Predictions of a model fitted to DFT for materials that may not exist (not simulated directly).

Al0.625Ga0.375As0.875Sb0.125/In0.625Al0.375P on AlAs(110) | ML-HSE06+SOC (remark: this method failed a lab check) | conduction-band offset (In0.625Al0.375P minus Al0.625Ga0.375As0.875Sb0.125) -0.03 eV